These calculated values have been blurred a little, so none is exact.

If approximate r2SCAN meta-GGA is used for Mg-doped Cu at 400 K, the resulting ΔG_seg at grain boundaries is about -0.32 eV.
Method: approximate r2SCAN meta-GGA; property: ΔG_seg at grain boundaries; structure: In-doped Cu at 650 K; value: about -0.72 eV.
The approximate r2SCAN meta-GGA number for the ΔG_seg at grain boundaries of Bi-doped W at 600 K is -2.6 eV.
Modelling Zr-doped Pt at 850 K with approximate r2SCAN meta-GGA, one finds that the ΔG_seg at grain boundaries is -0.15 eV.
For a system consisting of Rh in an hcp Co matrix (T = 600 K), the approximate r2SCAN meta-GGA ΔG_seg at grain boundaries is -0.18 eV.
Turning to Li-doped Ti at 550 K, the approximate r2SCAN meta-GGA ΔG_seg at grain boundaries amounts to about -0.11 eV.
System: F-doped Ru at 650 K; functional: approximate r2SCAN meta-GGA; ΔG_seg at grain boundaries: about -1.8 eV.
For Te in Mo at 500 K, the ΔG_seg at grain boundaries at the approximate r2SCAN meta-GGA level of theory is about -1.3 eV.
Note that the approximate r2SCAN meta-GGA ΔG_seg at grain boundaries for Ca-doped Ta at 900 K is -1.30 eV.
This section concerns Br-doped Ru at 500 K, whose ΔG_seg at grain boundaries in approximate r2SCAN meta-GGA is -1.79 eV.
For Sb-doped W at 400 K, the ΔG_seg at grain boundaries expected from approximate r2SCAN meta-GGA is -1.72 eV.
For a system consisting of Au-doped Ni at 400 K, the approximate r2SCAN meta-GGA ΔG_seg at grain boundaries is -0.55 eV.
